Surrogate-model predictions

{"compound": "tetragonal SnO2 (110)/rhombohedral SbI3 (10-11) stack", "method": "estimated r2SCAN+rVV10", "W_sep [J/m2]": 0.61}
{"compound": "fcc Ag (111)/hexagonal Sc5Ge3 (0001) stack", "method": "estimated r2SCAN+rVV10", "W_sep [J/m2]": 2.22}
{"compound": "orthorhombic BaZnF4 (110)/tetragonal BiOF (001) stack", "method": "estimated r2SCAN+rVV10", "W_sep [J/m2]": 0.66}
{"compound": "cubic Rb2Se (110)/orthorhombic Sc2Se3 (001) stack", "method": "estimated r2SCAN+rVV10", "W_sep [J/m2]": 0.68}